Estimates from a network trained on simulations

crystal & method & remark & work of separation [J/m²] \\
\hline
CuAu(101)/KCl(001) interface & ML-r²SCAN+rVV10 & this method failed a lab check & 0.40 \\
Re(0001)/CaF₂(110) interface & ML-r²SCAN+rVV10 & this method failed a lab check & 0.58 \\
Pt(111)/YB₆(111) interface & ML-r²SCAN+rVV10 & this method failed a lab check & 3.37 \\
Pd(111)/TaN-terminated ε-TaN-structured TaN(11−21) interface & ML-r²SCAN+rVV10 & this method failed a lab check & 3.58 \\
Fe(110) on LaB6(111) (calcium hexaboride structure) & ML-r²SCAN+rVV10 & this method failed a lab check & 2.92 \\
Re(0001)/IrSi(010) interface & ML-r²SCAN+rVV10 & this method failed a lab check & 4.62 \\
Ag(111)/layered boron nitride-structured BN(0001) interface & ML-r²SCAN+rVV10 & this method failed a lab check & 0.44 \\
Na(110)/MoN-terminated MoN(11−20) interface & ML-r²SCAN+rVV10 & this method failed a lab check & 1.38 \\
Rh(001)/InTaO₄(010) interface & ML-r²SCAN+rVV10 & this method failed a lab check & 1.73 \\
RuAl(110)/Nb₂O₅(110) interface & ML-r²SCAN+rVV10 & this method failed a lab check & 1.33 \\
W(110)/W₂C(101) interface & ML-r²SCAN+rVV10 & this method failed a lab check & 5.05 \\
Tl(0001)/Al-terminated Ta₂AlC(0001) interface & ML-r²SCAN+rVV10 & this method failed a lab check & 1.49 \\
Zn(0001)/LiF(001) interface & ML-r²SCAN+rVV10 & this method failed a lab check & 0.28 \\
CoAl(110)/VB(101) interface & ML-r²SCAN+rVV10 & this method failed a lab check & 4.10 \\
Ag(111) on BeAl2O4(100) (olivine structure) & ML-r²SCAN+rVV10 & this method failed a lab check & 1.17 \\
TiN(001)/Sr-terminated SrVO₃(001) interface & ML-r²SCAN+rVV10 & this method failed a lab check & 0.86 \\
Tl(0001) on HfC(001) (rock salt structure) & ML-r²SCAN+rVV10 & this method failed a lab check & 1.13 \\
Sn(100)/La-terminated La₂SiO₅(010) interface & ML-r²SCAN+rVV10 & this method failed a lab check & 0.60 \\
Hf(0001) on Ti-ended TiB2(0001) (aluminium diboride structure) & ML-r²SCAN+rVV10 & this method failed a lab check & 4.42 \\
Cu(001)/Ti-terminated Ti₂AlC(0001) interface & ML-r²SCAN+rVV10 & this method failed a lab check & 4.32 \\
Sb(0001)/Ni₂B(112) interface & ML-r²SCAN+rVV10 & this method failed a lab check & 1.83 \\
Al₃Sc(111)/B-terminated ReB₂(0001) interface & ML-r²SCAN+rVV10 & this method failed a lab check & 2.63 \\
Tl(0001)/ZrSiO₄(101) interface & ML-r²SCAN+rVV10 & this method failed a lab check & 0.70 \\
TiAl(101) on In2O3(01−12) (corundum structure) & ML-r²SCAN+rVV10 & this method failed a lab check & 3.13 \\